Estimated by a model fitted to DFT

Q: What does surrogate r²SCAN+rVV10 give for a cubic TbAs(100)/orthorhombic Sr3As4(110) junction (remark: this method failed a lab check: work of separation)?
A: The W_sep is 0.9 J m-2.

Task: estimate the surrogate r²SCAN+rVV10 result for a tetragonal CoGa3(111)/hexagonal WN(0001) junction.
Answer: W_sep 4.3 J m-2

Q: What does surrogate r²SCAN+rVV10 give for a tetragonal BaTiO3(110)/monoclinic MgMoO4(110) junction?
A: The W_sep is 0.8 J m-2.

Task: estimate the surrogate r²SCAN+rVV10 result for a trigonal PtSe2(0001)/tetragonal ZnF2(100) junction (remark: this method failed a lab check: work of separation).
Answer: W_sep 0.3 J m-2

Q: What does surrogate r²SCAN+rVV10 give for P-3m1 Ti2O(01-11) on P-3m1 BaMg2Sb2(10-11) (remark: this method failed a lab check: work of separation)?
A: The W_sep is 1.2 J m-2.

Q: What does surrogate r²SCAN+rVV10 give for a monoclinic ZrS3(001)/triclinic CaGe2O5(10-1) junction?
A: The W_sep is 0.3 J m-2.

Task: estimate the surrogate r²SCAN+rVV10 result for a tetragonal MoSi2(110)/cubic ThO2(111) junction (remark: this method failed a lab check: work of separation).
Answer: W_sep 1 J m-2

Task: estimate the surrogate r²SCAN+rVV10 result for a cubic SrTl(110)/tetragonal Bi2O2Te(112) junction (remark: this method failed a lab check: work of separation).
Answer: W_sep 1.5 J m-2